These calculated values have been blurred a little, so none is exact.

The short answer is that the approximate PBE0 E(+/0) - E_VBM for a La–vacancy defect pair (La_Al–V_O) in corundum (Al2O3) is about 5.00 eV.
Using approximate hybrid DFT (HSE06), we find that the E(+/0) - E_VBM for Si incorporated on the Sn sublattice (Si_Sn) in rutile SnO2 is 0.28 eV.
With exchange and correlation described by approximate hybrid DFT (HSE06), the E(5+/3+) - E_VBM for N on P's site next to a vacancy of In in zinc-blende InP (F-43m) (remark: the host may rearrange around N_P–v_In(+5); N_P–v_In(+3) can rearrange into a lower defect; the host may rearrange around N_P–v_In(+3); N_P–v_In can rearrange into a lower defect; at or just beyond a band edge in HSE06) is about -0.08 eV.
Question: For a Ga–Ge defect pair (Ga_Zr–Ge_Zr) in baddeleyite (ZrO2) (remark: the host may rearrange around Ga_Zr–Ge_Zr(+1); the host may rearrange around Ga_Zr–Ge_Zr(+2)), what is the E(2+/+) - E_VBM in approximate PBE0? Answer: 0.6 eV.
Result for a vacancy of Al next to interstitial H in wurtzite AlN (P63mc), approximate hybrid DFT (HSE06) level, E(-/2-) - E_VBM: about 1.83 eV.
The approximate DFT (r2SCAN) number for the E(-/2-) - E_VBM of C incorporated on the O sublattice (C_O) in hexagonal La2O3 (#164) is about 3.3 eV.
The approximate hybrid DFT (HSE06) number for the E(0/-) - E_VBM of a N–N defect pair (N_O–N_O) in Cu2O (#224) is about 0.31 eV.
Method: approximate PBE0; property: E(0/-) - E_VBM; structure: Ge on Zr's site next to Sc on Zr's site in monoclinic ZrO2 (P21/c); value: about 1.11 eV.
In the approximate DFT (r2SCAN) description of an Al–C defect pair (Al_C–C_i) in cubic diamond (C) (remark: Al_C–C_i(+2) has rearranged away from the named sites), the E(2+/0) - E_VBM is 0.70 eV.
The table lists the approximate PBE0 E(4-/6-) - E_VBM for C on Si's site next to a vacancy of Si in β-Si3N4 (P63/m) (remark: C_Si–v_Si(-4) may not be converged; some electrons of C_Si–v_Si(-6) may be the host's own; C_Si–v_Si(-6) may not be converged; C_Si–v_Si can rearrange into a lower defect) as about 5.73 eV.
In approximate DFT (r2SCAN), the E(0/-) - E_VBM associated with Ca on Hf's site next to La on Hf's site in monoclinic HfO2 (P21/c) (remark: the host may rearrange around Ca_Hf–La_Hf(0); the host may rearrange around Ca_Hf–La_Hf(-1)) is about -0.08 eV.
The value we adopt for the approximate DFT (r2SCAN) E(3+/+) - E_VBM of C on O's site next to F on O's site in alpha-quartz SiO2 (P3221) (remark: the host may rearrange around C_O–F_O(+3); C_O–F_O(+3) may not be converged; C_O–F_O(+1) has rearranged away from the named sites) is about 0.06 eV.
With the approximate DFT (r2SCAN) functional, the E(0/2-) - E_VBM for a Ga–Na defect pair (Ga_Si–Na_i) in quartz (SiO2) (#154) (remark: the host may rearrange around Ga_Si–Na_i(-2); Ga_Si–Na_i(-2) may not be converged; some electrons of Ga_Si–Na_i(-2) may be the host's own) works out to about 6.43 eV.
Q: What is the approximate DFT (r2SCAN) E(4+/2+) - E_VBM for C incorporated on the O sublattice (C_O) in hexagonal La2O3 (remark: the host may rearrange around C_O(+4); the host may rearrange around C_O(+2))? A: about 1.92 eV.
Note on a Ta–Zr defect pair (Ta_Hf–Zr_Hf) in polar orthorhombic HfO2 (#29) (remark: some electrons of Ta_Hf–Zr_Hf(-4) may be the host's own; some electrons of Ta_Hf–Zr_Hf(-5) may be the host's own; Ta_Hf–Zr_Hf(-5) may not be converged): E(4-/5-) - E_VBM with approximate DFT (r2SCAN) is 4.98 eV.
